Estimates from a network trained on simulations

| Crystal | Theory | Rigid work of separation [J/m²] |
|---|---|---|
| Ta2Se contact to single-layer GeS | ML-r²SCAN+rVV10 | 0.33 |
| Pt(110) contact to single-layer h-BN | ML-r²SCAN+rVV10 | 0.71 |
| monolayer Sb2Te3 on TiN(110) | ML-r²SCAN+rVV10 | 1.62 |
| monolayer BiOI on ZrSiSe | ML-r²SCAN+rVV10 | 0.24 |
| TiN(110) contact to single-layer MoSSe (S side down) | ML-r²SCAN+rVV10 | 1.40 |
| HfN(100) contact to single-layer MoTe2 | ML-r²SCAN+rVV10 | 1.43 |
| NbN(100) contact to single-layer arsenene | ML-r²SCAN+rVV10 | 1.36 |
| monolayer GaTe on Mg(0001) | ML-r²SCAN+rVV10 | 0.23 |
| monolayer ZrNCl on Re(0001) | ML-r²SCAN+rVV10 | 0.45 |
| Nb2CS2 contact to single-layer MoTe2 | ML-r²SCAN+rVV10 | 0.36 |
| AuAl2(111) contact to single-layer BiOBr | ML-r²SCAN+rVV10 | 0.33 |
| TiN(110) contact to single-layer SnSe | ML-r²SCAN+rVV10 | 3.06 |
| Ta2Se contact to single-layer SnS | ML-r²SCAN+rVV10 | 0.34 |
| Td-WTe2 contact to single-layer PtSe2 | ML-r²SCAN+rVV10 | 0.27 |
| 1T-TaS2 contact to single-layer TiS3 | ML-r²SCAN+rVV10 | 0.30 |
| RhTe2 contact to single-layer TiS3 | ML-r²SCAN+rVV10 | 0.33 |
| CoSi2(111) contact to single-layer antimonene | ML-r²SCAN+rVV10 | 0.79 |
| monolayer BiOI on In(101) | ML-r²SCAN+rVV10 | 0.32 |
| monolayer GaTe on Ag(110) | ML-r²SCAN+rVV10 | 0.64 |
| Co(10-10) contact to single-layer ZrNCl | ML-r²SCAN+rVV10 | 0.44 |
| NiSi2(111) contact to single-layer Sb2Te3 | ML-r²SCAN+rVV10 | 0.59 |
| monolayer InSe on RuO2(110) | ML-r²SCAN+rVV10 | 0.35 |
| VTe2 contact to single-layer HfSe2 | ML-r²SCAN+rVV10 | 0.27 |
| Ag(111) contact to single-layer PdSe2 | ML-r²SCAN+rVV10 | 0.99 |